ML-DFT (r2SCAN) predicts that a neutral Se vacancy defect in Hf₂N₂Se in #164 (Se-rich chemical potentials) has a ΔE_f of 3.63 eV.

ML-r2SCAN+rVV10 gives UHBrCl in #160 an effective mass of holes of 22.7 m_0.

ML-r2SCAN+rVV10 predicts that the Ag(111)/aluminium diboride-structured YB₂(101̄1) interface (remark: this method failed a lab check) has a work of separation (WoS) of 2.05 J/m^2.

ML-DFT (r2SCAN) gives Mn₂Al₂GaNi₄Au₄ in #65 a free-carrier plasma frequency of 4.99 eV.

ML-r2SCAN+U gives Li₁₀CrFe₆As₅O₂₄ in #5 a bulk modulus B of 111 GPa.

ML-HSE06 with spin–orbit coupling predicts that Zn0.6875Cd0.3125Se/Zn0.8125Cd0.1875Se on Zn0.8125Cd0.1875Se(001) (remark: this method failed a lab check) has a valence band offset of Zn₀.₆₈₇₅Cd₀.₃₁₂₅Se with respect to Zn₀.₈₁₂₅Cd₀.₁₈₇₅Se of 0.03 eV.

ML-DFT (r2SCAN) predicts that Mn3In3CuPN in Pm-3m has a heat of formation of -0.18 eV atom⁻¹.

ML-DFT (r2SCAN) gives the Si–In antisite pair in InSi in #221 (charge: 0) a close anti-site pair energy of 0.57 eV.